Predictions of a model fitted to DFT for materials that may not exist.

Si(001) with a ZrPd3 overlayer / ML-r2SCAN with HSE06 band edges (remark: this method failed a lab check) / Schottky barrier height for electrons: 0.52 eV
GaN(0001) with a ScGa2 overlayer / ML-r2SCAN with HSE06 band edges (remark: this method failed a lab check) / Schottky barrier height for electrons: 0.72 eV
6H-SiC(0001) with a NiAs2 overlayer / ML-r2SCAN with HSE06 band edges (remark: this method failed a lab check) / Schottky barrier height for electrons: 0.98 eV
BAs(110) with a NbPd3 overlayer / ML-r2SCAN with HSE06 band edges (remark: this method failed a lab check) / Schottky barrier height for electrons: 1.45 eV
ErSi on β-Ga2O3(001) / ML-r2SCAN with HSE06 band edges (remark: this method failed a lab check; 4f levels left out) / Schottky barrier height for electrons: -0.11 eV
AlN(10-10) with a LaS overlayer / ML-r2SCAN with HSE06 band edges (remark: this method failed a lab check) / Schottky barrier height for electrons: 2.06 eV
InAlP2(001) with a Ti3Pt overlayer / ML-r2SCAN with HSE06 band edges (remark: this method failed a lab check) / Schottky barrier height for electrons: 0.99 eV
4H-SiC(0001) with a NiGa overlayer / ML-r2SCAN with HSE06 band edges (remark: this method failed a lab check) / Schottky barrier height for electrons: 1.36 eV
AlN(0001) with an YC2 overlayer / ML-r2SCAN with HSE06 band edges (remark: this method failed a lab check) / Schottky barrier height for electrons: 1.78 eV
Si(001) with a WN overlayer, with interfacial Mg / ML-r2SCAN with HSE06 band edges (remark: this method failed a lab check) / Schottky barrier height for electrons: 0.35 eV
AlN(10-10) with an IrSn overlayer / ML-r2SCAN with HSE06 band edges (remark: this method failed a lab check) / Schottky barrier height for electrons: 3.12 eV
RuB2 on SiGe(001) / ML-r2SCAN with HSE06 band edges (remark: this method failed a lab check) / Schottky barrier height for electrons: 0.71 eV
GaP(110) with a CoAl overlayer / ML-r2SCAN with HSE06 band edges (remark: this method failed a lab check) / Schottky barrier height for electrons: 1.14 eV
Ge(110) with an YPd3 overlayer / ML-r2SCAN with HSE06 band edges (remark: this method failed a lab check) / Schottky barrier height for electrons: 0.58 eV
AlGaN2(10-10) with a Ru overlayer / ML-r2SCAN with HSE06 band edges (remark: this method failed a lab check) / Schottky barrier height for electrons: 2.18 eV
InAlP2(110) with a Pd2Ge overlayer / ML-r2SCAN with HSE06 band edges (remark: this method failed a lab check) / Schottky barrier height for electrons: 1.17 eV
H-terminated diamond(001) with a WB overlayer / ML-r2SCAN with HSE06 band edges (remark: this method failed a lab check) / Schottky barrier height for electrons: 4.91 eV
GaP(110) with a CaGe overlayer / ML-r2SCAN with HSE06 band edges (remark: this method failed a lab check) / Schottky barrier height for electrons: 1.09 eV
Ge(111) with a TiPdGe overlayer / ML-r2SCAN with HSE06 band edges (remark: this method failed a lab check) / Schottky barrier height for electrons: 0.56 eV
Ge(111) with a ScGa2 overlayer / ML-r2SCAN with HSE06 band edges (remark: this method failed a lab check) / Schottky barrier height for electrons: 0.36 eV
AlN(10-10) with an ErAu overlayer / ML-r2SCAN with HSE06 band edges (remark: this method failed a lab check; 4f levels left out) / Schottky barrier height for electrons: 2.54 eV
TiZn2 on β-Ga2O3(001) / ML-r2SCAN with HSE06 band edges (remark: this method failed a lab check) / Schottky barrier height for electrons: 0.01 eV
Be4B on 4H-SiC(000-1) / ML-r2SCAN with HSE06 band edges (remark: this method failed a lab check) / Schottky barrier height for electrons: 1.95 eV
Ge(110) with a Gd3Si5 overlayer / ML-r2SCAN with HSE06 band edges (remark: this method failed a lab check; 4f levels left out) / Schottky barrier height for electrons: 0.49 eV